Formula; Space group; System; Theory; Remark; Result
tetragonal AcLaTh2H; #87; single Ac ↔ Th site swap, charge: 0; ML-r²SCAN+rVV10; -; formation energy of a close antisite pair 0.08 eV
orthorhombic Sc2Zn2AsPO2; #71; -; ML-r²SCAN+rVV10; -; estimated energy band gap 0.57 eV
melt-quenched amorphous Si28Te57Se15; -; -; ML-r²SCAN+rVV10; a learned potential made the glass; Young's modulus E 14.7 GPa
melt-quenched amorphous (In2O3)0.277(Ga2O3)0.262(SiO2)0.462; -; -; ML-DFT (r2SCAN); a learned potential made the glass; static relative permittivity 10.2
tetragonal HgGa2Te4; #82; -; ML-r²SCAN and r²SCAN+rVV10; -; ε_s 13.8
tetragonal BiNbO4; #141; interstitial O diffusion, path: the easiest; ML-r²SCAN on a learned potential's paths; -; migration barrier 1.22 eV
crystalline Pt3Nb/ZrO2 stack; -; -; ML-DFT (r2SCAN); a learned potential made the glass; unrelaxed W_sep 3.10 J/m²
(101) tetragonal TiIn2Cu2Ru surface; #129; -; ML-DFT (r2SCAN); -; workfunction 4.25 eV